Within ML-r²SCAN+rVV10 with HSE06 band edges, I4/mcm Hf2Si(101) on Pnma ScAlO3(100) (remark: this method failed a lab check) is found to have a Schottky barrier to the conduction band of 1.99 eV.
the PdTe2(0001)/SrSiO3(10-1) interface was studied in ML-r²SCAN+rVV10 with HSE06 band edges (remark: this method failed a lab check), where its Schottky barrier to the conduction band equals 2.71 eV.
Within ML-r²SCAN+rVV10 with HSE06 band edges, the TiB2(10-12)/Zn2SnO4(010) [spinel (110)] interface (remark: this method failed a lab check) is found to have a Schottky barrier to the conduction band of 0.04 eV.
Within ML-r²SCAN+rVV10 with HSE06 band edges, the NdMg2(100)/RbHoO2(0001) interface (remark: this method failed a lab check; 4f levels left out) is found to have a Schottky barrier to the conduction band of 4.36 eV.
Within ML-r²SCAN+rVV10 with HSE06 band edges, Fm-3m Au(111) on P-3m1 BaMg2Sb2(0001), fit 2 (remark: this method failed a lab check) is found to have a Schottky barrier to the conduction band of 0.61 eV.
the Ni(100)/Ba3As14(010) interface was studied in ML-r²SCAN+rVV10 with HSE06 band edges (remark: this method failed a lab check), where its Schottky barrier to the conduction band equals 1.04 eV.
Within ML-r²SCAN+rVV10 with HSE06 band edges, Cmcm Pd3Te2(010) on Fd-3m Mg2GeO4(110) (remark: this method failed a lab check) is found to have a Schottky barrier to the conduction band of 1.97 eV.
the TaB2(0001)/BaMgF4(010) interface was studied in ML-r²SCAN+rVV10 with HSE06 band edges (remark: this method failed a lab check), where its Schottky barrier to the conduction band equals 2.54 eV.
Within ML-r²SCAN+rVV10 with HSE06 band edges, the LiTl(100)/Er2O2Se(01-11) interface (remark: this method failed a lab check; 4f levels left out) is found to have a Schottky barrier to the conduction band of 0.67 eV.
the LaRh2(110)/Tl2PtCl6(111) interface was studied in ML-r²SCAN+rVV10 with HSE06 band edges (remark: this method failed a lab check), where its Schottky barrier to the conduction band equals 0.26 eV.
Fm-3m LaMg3(110) on F-43m ZnS(110) was studied in ML-r²SCAN+rVV10 with HSE06 band edges (remark: this method failed a lab check), where its Schottky barrier to the conduction band equals 1.02 eV.
Within ML-r²SCAN+rVV10 with HSE06 band edges, the Ta2GaC(0001)/cubic BN(111)B interface (remark: this method failed a lab check) is found to have a Schottky barrier to the conduction band of 3.11 eV.
Within ML-r²SCAN+rVV10 with HSE06 band edges, the V2AlC(0001)/Na3Sb(0001) interface (remark: this method failed a lab check) is found to have a Schottky barrier to the conduction band of -0.37 eV.
Within ML-r²SCAN+rVV10 with HSE06 band edges, the Nb4O5(201)/GeSe(100) interface (remark: this method failed a lab check) is found to have a Schottky barrier to the conduction band of 0.38 eV.
I4/m Ti5Se4(100) on I4/mmm Cs2HgO2(110), fit 2 was studied in ML-r²SCAN+rVV10 with HSE06 band edges (remark: this method failed a lab check), where its Schottky barrier to the conduction band equals 0.81 eV.
Within ML-r²SCAN+rVV10 with HSE06 band edges, Pm-3m RuAl(110) on C2/c Lu2SiO5(10-1) (remark: this method failed a lab check) is found to have a Schottky barrier to the conduction band of 2.41 eV.
the CoPt(001)/cubic ZnS(100) interface, coincidence cell 2 was studied in ML-r²SCAN+rVV10 with HSE06 band edges (remark: this method failed a lab check), where its Schottky barrier to the conduction band equals 1.95 eV.
the HfRu(100)/In2O3(100) interface was studied in ML-r²SCAN+rVV10 with HSE06 band edges (remark: this method failed a lab check), where its Schottky barrier to the conduction band equals -0.62 eV.
Fd-3m LaNi2(110) on P-62m NaO(10-10) was studied in ML-r²SCAN+rVV10 with HSE06 band edges (remark: this method failed a lab check), where its Schottky barrier to the conduction band equals 0.82 eV.
the PaN(100)/BaWO4(001) interface was studied in ML-r²SCAN+rVV10 with HSE06 band edges (remark: this method failed a lab check), where its Schottky barrier to the conduction band equals 0.88 eV.
the Pt(100)/PbZrO3(011) interface was studied in ML-r²SCAN+rVV10 with HSE06 band edges (remark: this method failed a lab check), where its Schottky barrier to the conduction band equals 2.02 eV.
the Ca(111)/Mg2Sn(110) interface was studied in ML-r²SCAN+rVV10 with HSE06 band edges (remark: this method failed a lab check), where its Schottky barrier to the conduction band equals -0.03 eV.
the ScAl3(110)/LaN(100) interface was studied in ML-r²SCAN+rVV10 with HSE06 band edges (remark: this method failed a lab check), where its Schottky barrier to the conduction band equals -0.56 eV.
Im-3m Ta(110) on P-3m1 BaMg2Sb2(10-11) was studied in ML-r²SCAN+rVV10 with HSE06 band edges (remark: this method failed a lab check), where its Schottky barrier to the conduction band equals 0.11 eV.
the HfB2(11-20)/NdSe2(100) interface was studied in ML-r²SCAN+rVV10 with HSE06 band edges (remark: this method failed a lab check; 4f levels left out), where its Schottky barrier to the conduction band equals -0.14 eV.
Within ML-r²SCAN+rVV10 with HSE06 band edges, the YAg(100)/SrGa2Te4(110) interface, coincidence cell 2 (remark: this method failed a lab check) is found to have a Schottky barrier to the conduction band of -0.12 eV.
Pnnm Pd2B(101) on I-42d AgInSe2(110) was studied in ML-r²SCAN+rVV10 with HSE06 band edges (remark: this method failed a lab check), where its Schottky barrier to the conduction band equals -0.05 eV.
I4/mcm Cr5B3(001) on Cmce Ba2PdF6(111), fit 2 was studied in ML-r²SCAN+rVV10 with HSE06 band edges (remark: this method failed a lab check), where its Schottky barrier to the conduction band equals 1.21 eV.
Within ML-r²SCAN+rVV10 with HSE06 band edges, the AuSn(10-10)/BaB2O4(11-20) interface (remark: this method failed a lab check) is found to have a Schottky barrier to the conduction band of 2.71 eV.
Within ML-r²SCAN+rVV10 with HSE06 band edges, the LuPd(110)/BaSnO3(100) interface (remark: this method failed a lab check) is found to have a Schottky barrier to the conduction band of -0.73 eV.
Fm-3m TiN(100) on I4/mmm SnF4(001) was studied in ML-r²SCAN+rVV10 with HSE06 band edges (remark: this method failed a lab check), where its Schottky barrier to the conduction band equals 0.04 eV.
the YSb(100)/Na2Te(110) interface, coincidence cell 3 was studied in ML-r²SCAN+rVV10 with HSE06 band edges (remark: this method failed a lab check), where its Schottky barrier to the conduction band equals 0.96 eV.